compound & space group & functional & remark & result \\
\hline
La$_5$Si$_3$/InAlAs$_2$ (001) contact & - & ML-r²SCAN with HSE06 band edges & this method failed a lab check & electron barrier 0.15 eV \\
VMn$_6$Al$_6$ & Imm2, #44 & ML-r2SCAN & - & bulk modulus 92 GPa \\
Mg2(CH2O2N)(BO3) & Ama2 & ML-HSE06 & - & estimated band gap 6.28 eV \\
Cs2Cd2Se2S & C2/m & ML-r²SCAN+rVV10 & - & bulk modulus 24.0 GPa \\
YAlN$_2$ & Pna2$_1$, #33 & ML-r2SCAN & - & static permittivity 13.0 \\
Si$_3$TiN$_4$(3 1 $\bar{1}$) slab & C2/m, #12 & ML-r2SCAN & - & work function 3.81 eV \\
TiS$_2$ (0001) [P$\bar{3}$m1] contacted by Nb$_{21}$S$_8$ (110) [I4/m] & - & ML-r²SCAN+rVV10 with HSE06 band edges & this method failed a lab check & electron barrier 0.22 eV \\
Ti$_{0.5}$La$_{0.31}$Ge$_{0.19}$O$_{1.85}$ glass & - & ML-r²SCAN+rVV10 & a learned potential made the glass & density 4.87 g/cm³ \\
NiCl$_2$ (0001) [R$\bar{3}$m] grown on CsCuO (100) [Cmcm] & - & ML-r²SCAN+rVV10 & this method failed a lab check & work of separation 0.33 J/m² \\
Al$_{0.875}$Ga$_{0.125}$As$_{0.9375}$P$_{0.0625}$–AlAs heterointerface, pseudomorphic on GaAs(001) & - & ML-HSE06 with spin–orbit coupling & this method failed a lab check & electron barrier from the first layer into the second -0.05 eV \\
CaCd$_4$O$_5$ & I$\bar{4}$, #82 & ML-HSE06 with spin-orbit coupling where it matters, over all directions & - & mean electron mass 0.226 m_e \\
C$_9$Cl$_7$BrCuN$_3$O$_2$ & P$\bar{1}$, #2 & ML-r²SCAN+rVV10 & - & shear modulus 5.8 GPa \\